Surrogate-model predictions

We ran estimated r2SCAN+rVV10 on P63/mmc Cd(0001) on Pnma HfSi(210) and found that its ideal work of separation is 1.4 J/m2.
We ran estimated r2SCAN+rVV10 on hexagonal pentatitanium trisilicide (10-10) with a tetragonal yttrium disilicide (101) overlayer and found that its ideal work of separation is 3.5 J/m2.
We ran estimated r2SCAN+rVV10 on P6/mmm YCu5(11-21) on P6222 NbGe2(0001) and found that its ideal work of separation is 3 J/m2.
We ran estimated r2SCAN+rVV10 on P6/mmm ZrB2(10-11) on Fddd RuAl2(001) (remark: this method failed a lab check: work of separation) and found that its ideal work of separation is 3.4 J/m2.
We ran estimated r2SCAN+rVV10 on Pm-3m YPd3(111) on P4/nmm BaHfN2(001) (remark: this method failed a lab check: work of separation) and found that its ideal work of separation is 1.2 J/m2.
When bcc sodium(110) with a hexagonal LaCu2(10-10) overlayer is calculated with estimated r2SCAN+rVV10, the ideal work of separation is 1.2 J/m2.
We ran estimated r2SCAN+rVV10 on hexagonal Sr3GaN3(0001) with a cubic Nb3Pt(111) overlayer (remark: this method failed a lab check: work of separation) and found that its ideal work of separation is 3.4 J/m2.
When orthorhombic molybdenum trioxide (100) with a cubic cobalt aluminide (110) overlayer is calculated with estimated r2SCAN+rVV10 (remark: this method failed a lab check: work of separation), the ideal work of separation is 1.6 J/m2.
We ran estimated r2SCAN+rVV10 on rhombohedral gallium fluoride (0001) with a tetragonal HfSiS(001) overlayer (remark: this method failed a lab check: work of separation) and found that its ideal work of separation is 0.6 J/m2.
When monoclinic Ni3Sn4(20-1) with a marcasite-type copper diselenide (010) overlayer is calculated with estimated r2SCAN+rVV10, the ideal work of separation is 1.4 J/m2.
We ran estimated r2SCAN+rVV10 on tetragonal Hf3Te2(001) with a tetragonal dimolybdenum boride (101) overlayer and found that its ideal work of separation is 1.5 J/m2.
We ran estimated r2SCAN+rVV10 on orthorhombic copper germanium telluride (010) with a monoclinic Co2Al9(001) overlayer and found that its ideal work of separation is 1.3 J/m2.